Estimates for ideal, clean interfaces

At the ML-estimated r2SCAN+rVV10 level, hexagonal V2AlC(0001) on antifluorite Na2Te(111) (remark: this method failed a lab check: work of separation) shows an interface separation energy of 1.2 J m-2.

According to ML-estimated r2SCAN+rVV10, fluorite-type PtIn2(110) on tetragonal NbAs(001) has an interface separation energy of 3.1 J m-2.

At the ML-estimated r2SCAN+rVV10 level, face-centered cubic Au(100) on orthorhombic InPO4(011) (remark: this method failed a lab check: work of separation) shows an interface separation energy of 0.8 J m-2.

At the ML-estimated r2SCAN+rVV10 level, the Ta(110)/HfGeO4(001) interface (remark: this method failed a lab check: a work of adhesion's change between two substrates) shows a work of interfacial separation per unit area of 3.3 J m-2.

According to ML-estimated r2SCAN+rVV10, face-centered cubic Rh(110) on tetragonal Pt3Ge(101) has an interface separation energy of 3.9 J m-2.

According to ML-estimated r2SCAN+rVV10, tetragonal TiSb2(101) on trigonal PtSe2(0001) has an interface separation energy of 0.6 J m-2.

According to ML-estimated r2SCAN+rVV10, Nowotny–Juza LiZnP(110) on orthorhombic P(010) has an interface separation energy of 0.4 J m-2.

At the ML-estimated r2SCAN+rVV10 level, hexagonal MoC(11-20) on hexagonal ZrNi3(10-10) shows an interface separation energy of 4.5 J m-2.